| crystal | space group | functional | remark | result |
|---|---|---|---|---|
| triclinic As2 In1 Se6 Tl1 | P-1, #2 | ML-r2SCAN+rVV10 | - | mean sound velocity vm 1.58 km s⁻¹ |
| cubic YN(100) deposited on high-temperature BaSiO3(001) | - | ML-r2SCAN+rVV10 | - | interface dipole 1.14 eV |
| CrFePt4 | P4/mmm | ML-r²SCAN | - | interconnect figure of merit ρλ 9.8 ×10⁻¹⁶ Ω m² |
| orthorhombic Al1 Ca2 O5 Rh1 | Cmc2_1, #36 | ML-r²SCAN | - | conduction-band polaron binding energy 176 meV |
| NiZn5 | Immm | ML-r²SCAN | - | smallest intraband plasma frequency 6.35 eV |
| RaGeTeO6 | P-1 | ML-r²SCAN | - | electron effective mass me* along the c direction 0.50 m₀ |
| monoclinic Au1 Cu1 Y1 | C2/m, #12 | ML-r²SCAN | - | bandwidth of hyperbolic dispersion 0.000 eV |
| Ga3Mo8 | C2/m | ML-r²SCAN | - | reflection dip wavelength λ_dip 488 nm |
| triclinic As1 Bi3 Ni4 O12 | P1, #1 | ML-r2SCAN+U shifted to the HSE06 gap | - | α at 589 nm (direct transitions only) 12.5 per μm |
| ScRhSn2 | Cmcm | ML-r²SCAN | - | absorptive part ε2 of the interband dielectric function averaged from 800 to 2500 nm 27.4 |
| triclinic C16H18ClBrO2S | P-1, #2 | ML-r2SCAN+rVV10 | - | ΔE to next CB 0.06 eV |
| tetragonal Co1 La6 Si1 | I4/mmm, #139 | ML-r²SCAN | - | electrical resistivity times electron mean free path (ρ·λ) for transport along the best axis 22.1 ×10⁻¹⁶ Ω m² |
| monoclinic S1 Se3 Sr4 | Pm, #6 | ML-HSE | - | normal-incidence reflectance below the band gap 0.131 |
| tetragonal Ag1 Al1 Cu1 S4 Ta1 | I-42m, #121 | ML-r²SCAN | - | Δn 0.177 |
| amorphous Y0.72Zr0.28O1.64 | - | ML-r2SCAN+rVV10 | a learned potential made the glass | avg. CN of cations 6.28 |
| Mg13GeO12 | P4/nmm | ML-r²SCAN | - | imaginary part of the interband dielectric function at 2 eV 0.83 |